| Crystal | Space group | Method | Modulus of rigidity (G) [GPa] |
|---|---|---|---|
| Ce6As2PS3 | C2/m | ML-r²SCAN+rVV10 | 46.1 |
| Zn7O2(TaO6)(TaO4) | Imma | ML-r²SCAN+U | 59 |